Surrogate-model predictions

| compound | functional | remark | ideal work of separation [J m⁻²] |
|---|---|---|---|
| Fm-3m Al(111) on I4/mmm Na2HgO2(001) | ML-r2SCAN+rVV10 | this method failed a lab check: work of separation | 1.06 |
| Ni<sub>2</sub>B(101) (I4/mcm) on an Ag(111) (Fm-3m) substrate | ML-r2SCAN+rVV10 | - | 2.83 |
| Fm-3m DyH2(111) on C2/m TaAs2(20-1) | ML-r2SCAN+rVV10 | - | 2.06 |
| MoC(10-10) (P-6m2) on an Y<sub>2</sub>C<sub>3</sub>(100) (I-43d) substrate | ML-r2SCAN+rVV10 | - | 3.01 |
| P63/mmc TiSe(10-10) on Pm-3n V3Si(100) | ML-r2SCAN+rVV10 | - | 2.69 |
| HoRh(100) (Pm-3m) on a ScN(100) (Fm-3m) substrate | ML-r2SCAN+rVV10 | this method failed a lab check: work of separation | 2.24 |
| Pnma CuSbS2(001) on Pmn21 AgCu2PS4(010) | ML-r2SCAN+rVV10 | - | 0.69 |
| ZnSnP<sub>2</sub>(110) (I-42d) on a ZnAl<sub>2</sub>O<sub>4</sub>(110) (Fd-3m) substrate | ML-r2SCAN+rVV10 | - | 1.13 |